Neural-network predictions for possibly hypothetical materials (not simulated directly).

ML-DFT-r2SCAN predicts that Er3Cu4Ge4 (space group Immm) has a bulk modulus of 112 GPa.
ML-DFT-r2SCAN gives Ag<sub>4</sub>BeCo<sub>3</sub> (space group P4/mmm) a bulk modulus of 126 GPa.